Values estimated by a neural network for known or invented materials (not simulated directly)

ML-r2SCAN+rVV10 with HSE06 band edges run on F-43m NbFeSb(110) on F-43m ZnTe(110) finished: valence offset (film less substrate) = 0.84 eV
ML-r2SCAN+rVV10 with HSE06 band edges run on C2/c Nb2O5(100) on I-42d CuGaTe2(103) finished: valence offset (film less substrate) = -3.64 eV
ML-r2SCAN+rVV10 with HSE06 band edges run on cubic sodium chloride (110) deposited on tetragonal tin dioxide (101) finished: valence offset (film less substrate) = -0.43 eV
ML-r2SCAN+rVV10 with HSE06 band edges run on cubic cesium lead chloride (100) deposited on hafnium oxide (011) (Pbca) finished: valence offset (film less substrate) = 2.63 eV
ML-r2SCAN+rVV10 with HSE06 band edges run on rock-salt lithium fluoride (100) deposited on monoclinic Bi2In4S9(101) finished: valence offset (film less substrate) = -4.06 eV
ML-r2SCAN+rVV10 with HSE06 band edges run on orthorhombic Ca2Ga2O5(010) deposited on trigonal selenium(10-10) finished: valence offset (film less substrate) = -1.49 eV
ML-r2SCAN+rVV10 with HSE06 band edges run on P63mc GaN(11-20) on F-43m GaAs(100) finished: valence offset (film less substrate) = -1.28 eV
ML-r2SCAN+rVV10 with HSE06 band edges run on I-42d AgInS2(101) on R-3m B(10-11) finished: valence offset (film less substrate) = -0.94 eV
ML-r2SCAN+rVV10 with HSE06 band edges run on cubic barium selenide (100) deposited on hexagonal beryllium oxide (0001)B, fit 2 finished: valence offset (film less substrate) = 2.79 eV
ML-r2SCAN+rVV10 with HSE06 band edges run on P63/mmc InGaO3(10-12) on I4/mcm Ba3SiO5(001) finished: valence offset (film less substrate) = -2.33 eV
ML-r2SCAN+rVV10 with HSE06 band edges run on Fm-3m CaF2(110) on Ia-3 In2O3(110) finished: valence offset (film less substrate) = -2.64 eV
ML-r2SCAN+rVV10 with HSE06 band edges run on cubic gallium nitride (100) deposited on cubic ScPdSb(110) finished: valence offset (film less substrate) = -2.31 eV
ML-r2SCAN+rVV10 with HSE06 band edges run on orthorhombic potassium cuprate(III) (110) deposited on monoclinic zirconia(11-1) finished: valence offset (film less substrate) = 0.09 eV
ML-r2SCAN+rVV10 with HSE06 band edges run on orthorhombic calcium orthostannate (010) deposited on rock-salt lithium fluoride (100) finished: valence offset (film less substrate) = 2.82 eV
ML-r2SCAN+rVV10 with HSE06 band edges run on cubic cesium hexachlorostannate (111) deposited on monoclinic vanadium pentoxide (001) finished: valence offset (film less substrate) = 1.68 eV
ML-r2SCAN+rVV10 with HSE06 band edges run on tetragonal AlInP2(001) [zincblende (100)] deposited on trigonal lanthanum oxyselenide (01-11) finished: valence offset (film less substrate) = 0.79 eV